Estimated by a model fitted to DFT

ML-r2SCAN+rVV10 gives V8N (110) deposited on NiSi (111) a W_sep of 4.8 J/m^2.
ML-r2SCAN+rVV10 gives Ta-terminated TaN (10−11) (tungsten carbide type) covered by Pd (001) (remark: this method has passed no lab check, and failed one on pairs that react) a W_sep of 5.1 J/m^2.
ML-r2SCAN+rVV10 gives Pnma PbBr2(001) on P4/nmm PbClF(001) a W_sep of 0.3 J/m^2.
ML-r2SCAN+rVV10 gives I4/mmm In(101) on Pnma Mg2SiO4(100) (remark: this method failed a lab check: work of separation) a W_sep of 0.6 J/m^2.
ML-r2SCAN+rVV10 gives TiAl3 (112) deposited on LiB3O5 (210) (remark: this method failed a lab check: work of separation) a W_sep of 1 J/m^2.
ML-r2SCAN+rVV10 predicts that Fm-3m Au(111) on Fddd Sc2Se3(001) (remark: this method failed a lab check: work of separation) has a W_sep of 1 J/m^2.
ML-r2SCAN+rVV10 predicts that Pt (111) deposited on AlPO4 (0001) (remark: this method failed a lab check: work of separation) has a W_sep of 1.6 J/m^2.
ML-r2SCAN+rVV10 predicts that Ti5Se4 (110) deposited on TiSe (10-10) has a W_sep of 1.1 J/m^2.
ML-r2SCAN+rVV10 gives SiSe2 (100) deposited on LuPO4 (110) a W_sep of 0.2 J/m^2.
ML-r2SCAN+rVV10 gives NaO (10-10) deposited on MgRh2O4 (110) a W_sep of 1.9 J/m^2.
ML-r2SCAN+rVV10 predicts that tetragonal MoO2 (100) deposited on Rb2S (110) (remark: this method failed a lab check: work of separation) has a W_sep of 0.6 J/m^2.
ML-r2SCAN+rVV10 predicts that CrB4 (100) deposited on ZnSnSb2 (100) (remark: this method failed a lab check: work of separation) has a W_sep of 2.4 J/m^2.
ML-r2SCAN+rVV10 predicts that bismite-structured Bi2O3 (010) covered by Mg (0001) (remark: this method failed a lab check: a work of adhesion's change between two substrates) has a W_sep of 0.7 J/m^2.
ML-r2SCAN+rVV10 gives ZnO (10-10) deposited on BaAu2O4 (100) a W_sep of 1.7 J/m^2.
ML-r2SCAN+rVV10 gives LiGa (100) deposited on K2O (110) (remark: this method failed a lab check: work of separation) a W_sep of 1.2 J/m^2.
ML-r2SCAN+rVV10 predicts that Cu (111) deposited on ZrH2 (112) has a W_sep of 2.4 J/m^2.
ML-r2SCAN+rVV10 gives Pm-3m YZn(100) on Fd-3m MgIn2S4(100) (remark: this method failed a lab check: work of separation) a W_sep of 2.9 J/m^2.
ML-r2SCAN+rVV10 predicts that Cmcm Y3Ge4(001) on Fm-3m Rh2P(110) has a W_sep of 2.8 J/m^2.
ML-r2SCAN+rVV10 predicts that β-Co (100) deposited on BaHCl (001) (remark: this method failed a lab check: work of separation) has a W_sep of 0.4 J/m^2.
ML-r2SCAN+rVV10 gives Li2CN2 (101) deposited on ZrS2 (0001) a W_sep of 0.4 J/m^2.
ML-r2SCAN+rVV10 gives Fm-3m Ag(111) on Fm-3m Cs2GeF6(111) (remark: this method failed a lab check: work of separation) a W_sep of 0.3 J/m^2.
ML-r2SCAN+rVV10 gives P4/mmm TiAl(110) on Pnma ZrPtGe(001) a W_sep of 3.7 J/m^2.
ML-r2SCAN+rVV10 gives Ta-terminated aluminium diboride-structured TaB2 (0001) covered by Ir (001) (remark: this method has passed no lab check, and failed one on pairs that react) a W_sep of 7.2 J/m^2.
ML-r2SCAN+rVV10 gives TaRu (101) deposited on RbLuS2 (10-14) (remark: this method failed a lab check: work of separation) a W_sep of 1.4 J/m^2.
ML-r2SCAN+rVV10 gives CuS (0001) deposited on PbTi3O7 (001) (remark: this method failed a lab check: work of separation) a W_sep of 0.9 J/m^2.
ML-r2SCAN+rVV10 predicts that Cu2CdGeTe4 (110) deposited on Xe (100) has a W_sep of 0.1 J/m^2.
ML-r2SCAN+rVV10 predicts that Sb2Te (0001) deposited on Nb3Sn (111) has a W_sep of 2.3 J/m^2.
ML-r2SCAN+rVV10 gives Nb3Sn (100) deposited on Zr5Si3 (10-10) a W_sep of 3.7 J/m^2.
ML-r2SCAN+rVV10 predicts that Ca2SnO4 (111) deposited on orthorhombic perovskite BaTiO3 (010) has a W_sep of 1.4 J/m^2.
ML-r2SCAN+rVV10 predicts that Hf5Te4 (110) deposited on ThSe (100) has a W_sep of 0.9 J/m^2.
ML-r2SCAN+rVV10 predicts that Fddd TiGe2(111) on I41/a CaWO4(101) (remark: this method failed a lab check: work of separation) has a W_sep of 0.5 J/m^2.
ML-r2SCAN+rVV10 predicts that LaOBr (001) deposited on Ba2BiSbO6 (11-20) has a W_sep of 0.3 J/m^2.